Machine-learning estimates for possibly hypothetical materials.

ML-r²SCAN predicts that the (210) face of AlZr4As in P4/mcc has a surface energy of 1.89 J/m^2.
ML-r²SCAN predicts that amorphous Ge38Se48Te14 (remark: a learned potential made the glass) has a static relative permittivity of 13.6.
ML-r²SCAN gives Zr4Cu4Bi3SbS16 in Imma an incompressibility of 71 GPa.
ML-r2SCAN+U predicts that Dy2Sc2Ni2MoO12 in Pnma (at 300 K) has a κ_L (isotopically pure) of 2.85 W/m·K.
ML-r²SCAN predicts that Au6Zr2Hf in C2/m has a Drude plasma energy ħΩ_p of 3.16 eV.
ML-r²SCAN gives a dilute In solute in Ti in Im-3m a solution enthalpy referenced to the pure solute element of -0.79 eV.
ML-r2SCAN+rVV10 with HSE06 band edges predicts that Ga2AsP(100) [zincblende (110)] with a NiBr2(0001) overlayer has a valence band offset ΔE_v (positive if lower in Ga2AsP) of -1.97 eV.
ML-r2SCAN+rVV10 gives the (10-14) face of C12H6Br2Mo2FeAs8 in R-3m a surface energy of 0.39 J/m^2.
ML-r²SCAN gives Ir and Si on each other's sites in Sr2IrSi3 in Fmmm (charge: 0) an E_f (close antisite pair) of 1.20 eV.
ML-r2SCAN+rVV10 predicts that C14H18Cl2N2O2Ti in Cc has a formation energy from the elements of -0.34 eV per atom.
ML-r²SCAN predicts that MgGe2Bi6Sb2O19 in Cmcm has a CBM effective mass of 0.57 m₀.
ML-r2SCAN+rVV10 with HSE06 band edges predicts that a ZrRu(110)/Bi2MgO6(110) Schottky contact (remark: this method failed a lab check) has an E_c − E_F at the interface of -1.00 eV.
ML-r²SCAN gives K2Pd3O4 in Immm a CBM effective mass of 5.2 m₀.
ML-r²SCAN gives a neutral Zr vacancy in Zr3HfO8 in P-1 (Zr-rich) a formation energy E_f of 15.28 eV.
an ML model of a learned potential gives amorphous Si12Ga7Se81 a mass density ρ_m of 3.82 g/cm³.
ML-r²SCAN gives ErBi on AlSb(110) a specific interfacial energy of 0.38 J/m^2.
ML-r²SCAN gives Ru5Ni4Cu2In8Nb in P4/mmm an incompressibility of 164 GPa.
ML-r2SCAN+rVV10 with HSE06 band edges gives Cu(111) on Bi2O3(−101) (bismite structure) an E_c − E_F at the interface of 1.50 eV.
ML-r²SCAN gives the (010) face of Co3YSi2 in Imma a workfunction of 4.04 eV.
ML-r2SCAN+rVV10 with HSE06 band edges gives Mg on Cu's site in Cu2CdSiTe2Se2 in Fmm2 (remark: further charges may be stable) an E(+/0) - E_VBM of 1.15 eV.
ML-HSE06 gives K on Cd's site in KCd2AlTe4 in Pmn21 (remark: further charges may be stable) an E(+/0) - E_VBM of 0.24 eV.
ML-r2SCAN+rVV10 with HSE06 band edges predicts that PbTe(100) with a HfS2(0001) overlayer, lattice match 2 has a valence band offset ΔE_v (positive if lower in PbTe) of -1.72 eV.
ML-r2SCAN with HSE06 band edges predicts that a S vacancy in CuCrAl2S3O in P-1 (remark: further charges may be stable) has an E(0/−) - E_VBM of 1.30 eV.
ML-HSE06 predicts that AsON in R-3m (remark: without LO-TO splitting) has a highest optical phonon frequency at Γ of 1159 cm⁻¹.